* Na3GaH6 in P21/c, (111) surface: ML-r²SCAN E_surf 0.3 J m-2
* (010) AgZnInS3 surface in Cm, #8: ML-r²SCAN+rVV10 E_surf 0.6 J m-2